Estimates from a network trained on simulations for known or invented materials

Task: estimate the ML-RPBE result for the (110) surface of U4ScGd7O24 [C2/c, #15].
Answer: nitrogen adsorption energy calculated with the RPBE functional 2.5 eV

Q: What does ML-HSE06 with spin–orbit coupling give for an AlGaP (Al fraction 0.6875)/InGaP (In fraction 0.125) heterostructure grown on In0.25Al0.75As(001) (remark: this method failed a lab check)?
A: The valence-band edge of Al0.6875Ga0.3125P above that of In0.125Ga0.875P is -0.3 eV.

Q: What does ML-r2SCAN give for Ru2Ca2O7 [Ima2, #46]?
A: The electron effective mass m* is 1.3 mₑ.

Task: estimate the ML-HSE06 result for SnAg3Sc4 [P4/mmm, #123].
Answer: predicted band-gap energy 0.0 eV

Task: estimate the ML-r2SCAN result for the (110) surface of CaBa2BN3 [P4/mmm, #123] (from the bulk band edges).
Answer: ionisation energy 2.2 eV

Task: estimate the ML-r2SCAN result for non-crystalline Se-B-As (28 at.% B and 9 at.% As, balance Se) (remark: a learned potential made the glass).
Answer: low-frequency dielectric constant 8

Task: estimate the ML-r2SCAN+rVV10 with HSE06 band edges result for monolayer GeS/Ta2Se (remark: this method failed a lab check).
Answer: Schottky barrier Φn 0.8 eV

Q: What does ML-HSE06 with spin–orbit coupling give for an AlGaAs (Al fraction 0.5)/In0.1875Al0.8125As0.25P0.75 heterostructure grown on GaAs(001) (remark: this method failed a lab check)?
A: The valence-band edge of Al0.5Ga0.5As above that of In0.1875Al0.8125As0.25P0.75 is 0.5 eV.

Q: What does ML-r2SCAN give for non-crystalline silicon hafnium aluminum oxide (Si0.64Hf0.22Al0.14O1.93) (remark: a learned potential made the glass)?
A: The low-frequency dielectric constant is 6.2.

Task: estimate the ML-r2SCAN+rVV10 result for NdTh5Se6 [C2/m, #12].
Answer: rigidity modulus 31 GPa

Task: estimate the ML-r2SCAN with HSE06 band edges result for 4H-SiC(0001) contacted by Zr2Ag (remark: this method failed a lab check).
Answer: Schottky barrier Φn 1.3 eV

Task: estimate the ML-r2SCAN result for the (010) surface of Nb2O5 [C2/m, #12] (from the bulk band edges).
Answer: ionisation energy 6.9 eV